Estimated by a model fitted to DFT

crystal	theory	remark	ideal work of separation [J m-2]
P3̄m1 SrZn₂P₂(0001)/F4̄3m CdS(111)B	ML-estimated r²SCAN+rVV10	-	1
P6₃/mmc Ti₂GaN(0001)/Pm3̄m TmAu(100)	ML-estimated r²SCAN+rVV10	-	3.7
F4̄3m InAs(110)/Fm3̄m SrO(100)	ML-estimated r²SCAN+rVV10	-	0.5
I4/mmm VNi3(112) on Fm-3m VN(100)	ML-estimated r²SCAN+rVV10	-	2.8
Fm3̄m Ir(100)/F4̄3m ScAuSn(110)	ML-estimated r²SCAN+rVV10	this method failed a lab check: work of separation	4.3
Ni(001)/Co-terminated CoSi(111) (FeSi structure)	ML-estimated r²SCAN+rVV10	this method has passed no lab check, and failed one on pairs that react	4
P3̄m1 Sc₂C(0001)/Pnma LaFeO₃(110)	ML-estimated r²SCAN+rVV10	this method failed a lab check: work of separation	3.2
Fm3̄m Pb(100)/R3̄m GaGeTe(0001)	ML-estimated r²SCAN+rVV10	this method failed a lab check: work of separation	0.3
I4/m Nb₅Se₄(110)/Fd3̄m Ge(100)	ML-estimated r²SCAN+rVV10	this method failed a lab check: work of separation	1
P6₃/mmc Mg(101̄0)/Pm3̄m CoAl(111)	ML-estimated r²SCAN+rVV10	-	2.9
P63/mmc Mo2GaC(0001) on P63/mmc Ru(10-10)	ML-estimated r²SCAN+rVV10	-	5.9
Nb(110)/PtSi(011) (MnP structure)	ML-estimated r²SCAN+rVV10	this method has passed no lab check, and failed one on pairs that react	3.6
Pbca ZnSb(100) on R-3m Ba2NF(10-14)	ML-estimated r²SCAN+rVV10	-	1
P63/mmc WB2(0001) on Fm-3m K2Se(111)	ML-estimated r²SCAN+rVV10	this method failed a lab check: work of separation	0.5
P4₂/mnm TaO₂(101)/Pm3̄m HfRu(110)	ML-estimated r²SCAN+rVV10	-	2.6
Fm3̄m Ag(100)/Pnma CoB(001)	ML-estimated r²SCAN+rVV10	-	2.6
Fd3̄m Bi₂Ir₂O₇(111)/Im3̄m Fe(110)	ML-estimated r²SCAN+rVV10	-	3.1
P3̄m1 AgScSe₂(101̄2)/P3̄m1 Mg₃Sb₂(0001)	ML-estimated r²SCAN+rVV10	-	1
Fm3̄m YH₂(111)/Pm3̄m NiAl(110)	ML-estimated r²SCAN+rVV10	-	1.9
P63/mmc Mg(10-10) on Pnma PdSi(111)	ML-estimated r²SCAN+rVV10	-	2.2
Im3̄m K(100)/F4̄3m AlP(110)	ML-estimated r²SCAN+rVV10	this method failed a lab check: work of separation	0.7
Fm3̄m Au(111)/P6₃/mcm Y₅Si₃(0001)	ML-estimated r²SCAN+rVV10	-	3.2
Fm3̄m Co₂FeAl(100)/Fm3̄m Rh(100)	ML-estimated r²SCAN+rVV10	-	4.8
Ni(001)/Na₂O(110) (antifluorite structure)	ML-estimated r²SCAN+rVV10	this method failed a lab check: a work of adhesion's change between two substrates	1.4